Machine-learning estimates, not calculations

{"formula": "α-Al2O3", "sg": "R-3c", "case": "nearest-neighbor pair of Si substituting for Al and a P_Al substitution", "xc": "ML-HSE06", "neutral-state association energy [eV]": 2.24}
{"formula": "3C-SiC", "sg": "F-43m", "case": "Al on Si's site next to F on Si's site", "xc": "ML-estimated HSE06", "binding energy with the Fermi level at the valence band's top [eV]": 1.33}
{"formula": "zinc-blende GaP", "sg": "F-43m", "case": "N_i defect paired with Zn on the Ga sublattice at nearest-neighbour distance", "xc": "surrogate HSE06", "Fermi-level-dependent binding energy at mid-gap [eV]": 0.13}
{"formula": "polar orthorhombic HfO2", "case": "nearest-neighbour pair of Ca at a site normally held by Hf and N at a site normally held by O", "xc": "surrogate HSE06", "complex binding energy with E_F at mid-gap [eV]": -0.67}
{"formula": "bixbyite In2O3", "case": "nearest-neighbour pair of the Mo-on-In substitution and an extra Fe atom between lattice sites", "xc": "ML-estimated HSE06", "complex binding energy for total charge +3 [eV]": -0.52}
{"formula": "monoclinic ZrO2", "sg": "P21/c", "case": "Nb on Zr's site next to Ni on Zr's site", "xc": "ML-HSE06", "energy gain upon Nb_Zr(-1) + Ni_Zr(-3) → Nb_Zr–Ni_Zr(-4) [eV]": -0.33}
{"formula": "quartz-type GeO2", "case": "Be on Ge's site next to interstitial Cl", "xc": "ML-predicted HSE06", "neutral complex dissociation energy [eV]": 3.62}
{"formula": "wurtzite GaN", "case": "N_i defect and Ca on the Ga sublattice on neighbouring sites", "xc": "ML-estimated HSE06", "neutral binding energy [eV]": 2.41}
{"formula": "rutile SnO2", "case": "V_Sn-Cl_i complex", "xc": "ML-predicted HSE06", "binding energy (positive if they attract) (Fermi level at the conduction band's bottom) [eV]": 3.61}
{"formula": "cubic BN", "case": "complex of substitutional C on the B sublattice and a Mo_B substitution", "xc": "surrogate HSE06", "stabilization energy of the pair in C_B(+1) + Mo_B(+2) → C_B–Mo_B(+3) [eV]": -1.2}
{"formula": "β-Ga2O3", "case": "Mn on Ga's site next to Si on Ga's site", "xc": "ML-estimated HSE06", "binding energy at E_F = the conduction band's bottom [eV]": 0.44}
{"formula": "diamond", "case": "substitutional Ga on the C sublattice next to interstitial Co", "xc": "surrogate HSE06", "neutral binding energy [eV]": 4.58}
{"formula": "Si-I", "case": "Fe_Si substitution next to S substituting for Si", "xc": "ML-estimated HSE06", "association energy for Fe_Si(0) + S_Si(+1) → Fe_Si–S_Si(+1) [eV]": 0.97}
{"formula": "Hf0.5Zr0.5O2 in hafnia's polar orthorhombic form, with Hf and Zr in alternate (001) planes", "case": "Be on Hf's site next to Si on Hf's site", "xc": "ML-HSE06", "binding energy for Be_Hf(+1) + Si_Hf(+1) → Be_Hf–Si_Hf(+2) [eV]": 0.95}
{"formula": "wurtzite AlN", "case": "Hf on Al's site next to interstitial O", "xc": "ML-predicted HSE06", "binding energy (positive if they attract) (Fermi level at mid-gap) [eV]": 1.34}
{"formula": "tetragonal SrTiO3", "case": "first-neighbour pair formed by Ag at a site normally held by Ti and the Mn-on-Sr substitution", "xc": "estimated HSE06", "binding energy of the complex formed via Ag_Ti(+1) + Mn_Sr(+2) → Ag_Ti–Mn_Sr(+3) [eV]": 0.3}
{"formula": "rhombohedral LaAlO3", "sg": "R-3c", "case": "Y atom occupying a La site paired with the Al vacancy", "xc": "ML-estimated HSE06", "pair binding energy at total charge 0 [eV]": 0.16}
{"formula": "CuAu-I ordered InGaAs2", "sg": "P-4m2", "case": "C_As substitution next to yttrium on the indium site, an ordered alloy", "xc": "estimated HSE06", "pair binding energy (C_As(-1) + Y_In(0) → C_As–Y_In(-1)) [eV]": 0.17}
{"formula": "SiGe, ordered as zinc blende (the real alloy is random)", "case": "single C atom replacing Si and one F atom in place of a host Ge atom side by side", "xc": "estimated HSE06", "complex binding energy for total charge -1 [eV]": 0.93}
{"formula": "zinc-blende BAs", "case": "C_B-Ti_B pair", "xc": "estimated HSE06", "binding energy (positive if they attract) (between neutral defects) [eV]": 0.52}
{"formula": "wurtzite ZnO", "case": "O vacancy in the first coordination shell of Ag at a site normally held by Zn", "xc": "ML-estimated HSE06", "complex binding energy with E_F at the valence band's top [eV]": 0.46}
{"formula": "crystalline InGaZnO4, with Ga and Zn ordered in rows", "case": "oxygen vacancy beside sulfur at an oxygen site", "xc": "estimated HSE06", "neutral complex dissociation energy [eV]": 0.24}
{"formula": "β-Si3N4", "sg": "P63/m", "case": "Sr in place of one Si atom paired with Ti substituting for Si", "xc": "surrogate HSE06", "binding energy at E_F = mid-gap [eV]": 0.39}
{"formula": "zinc-blende GaSb", "sg": "F-43m", "case": "complex of F replacing a Sb atom and In in place of one Ga atom", "xc": "ML-predicted HSE06", "reaction energy gain for F_Sb(-2) + In_Ga(0) → F_Sb–In_Ga(-2) [eV]": 0.59}